| compound | symmetry | functional | hybrid-DFT (HSE06) adsorption energy for *H [eV] |
|---|---|---|---|
| (0001) rhombohedral ScCuB$_{3}$ surface | R$\bar{3}$m | an ML model of the study of adsorption in HSE06 (starting from r2SCAN's structures) | -0.02 |